Machine-learning estimates, not calculations

[surrogate r²SCAN+rVV10] Nb2Se (100)/Co2AlSi2 (0001): work of separation = 1.9 J/m²
[surrogate r²SCAN+rVV10] Pnma ZrPtGe(001) on Fm-3m HfN(100): work of separation = 2.7 J/m²
[surrogate r²SCAN+rVV10] Si2N2O (100)/BiNbO4 (010): work of separation = 2 J/m²
[surrogate r²SCAN+rVV10] PtSn2 (110)/MgO (100) (remark: this method failed a lab check: work of separation): work of separation = 0.4 J/m²
[surrogate r²SCAN+rVV10] CoF2 (100)/PbS (100): work of separation = 0.4 J/m²
[surrogate r²SCAN+rVV10] I4/mmm PbF4(001) on P42/mnm MgTa2O6(100): work of separation = 0.9 J/m²
[surrogate r²SCAN+rVV10] YZn (110)/ZnAl2S4 (110) (remark: this method failed a lab check: work of separation): work of separation = 1.7 J/m²
[surrogate r²SCAN+rVV10] Fm-3m LaTe(100) on Fm-3m GeTe(110) (remark: this method failed a lab check: work of separation): work of separation = 1 J/m²
[surrogate r²SCAN+rVV10] La2BiO2 (103)/KNO3 (11-20) (remark: this method failed a lab check: work of separation): work of separation = 0.7 J/m²
[surrogate r²SCAN+rVV10] Ni3P (100)/Ti2C (100): work of separation = 4 J/m²
[surrogate r²SCAN+rVV10] Pm-3n Nb3Te(111) on Fm-3m Al(111): work of separation = 3.3 J/m²
[surrogate r²SCAN+rVV10] LiPd (10-11)/BaO (100) (remark: this method failed a lab check: work of separation): work of separation = 1.1 J/m²
[surrogate r²SCAN+rVV10] Pm-3m NbRh3(110) on P42/mnm Ti2N(111): work of separation = 5 J/m²
[surrogate r²SCAN+rVV10] Cs2HgO2 (001)/cubic PbTiO3 (100): work of separation = 0.4 J/m²
[surrogate r²SCAN+rVV10] Pt3Si (11-1)/PbO (100) (remark: this method failed a lab check: work of separation): work of separation = 0.9 J/m²
[surrogate r²SCAN+rVV10] In (001)/TaRu (111): work of separation = 3.3 J/m²